Q: What does ML-hybrid DFT (HSE06) give for ErVO4 in I41/amd?
A: The electronic contribution to the dielectric constant is 3.82.

Q: What does ML-r2SCAN+U give for monoclinic In5Ni2O11 in P21/c, #14?
A: The electron band mass is 3.1 m0.